Estimated by a model fitted to DFT

Compound & Space group & System & Functional & Result \\
\hline
monoclinic HfO2 & - & Be_i interstitial beside a V_O vacancy & ML-HSE06 & neutral binding energy 1.1 eV \\
β-Ga2O3 & - & 1NN complex of a single O vacancy with P on the Ga sublattice & ML-predicted HSE06 & binding energy of the pair in charge state +4 -0.89 eV \\
cubic Y2O3 & Ia-3 & single Mn atom replacing Y next to a vacancy left by a missing O atom & estimated HSE06 & binding energy (positive if they attract) (Mn_Y(-2) + v_O(-1) → Mn_Y–v_O(-3)) 0.48 eV \\
wurtzite ZnO & - & O vacancy next to Li at an interstitial site & ML-estimated HSE06 & reaction energy gain for v_O(0) + Li_i(+1) → v_O–Li_i(+1) 0.1 eV \\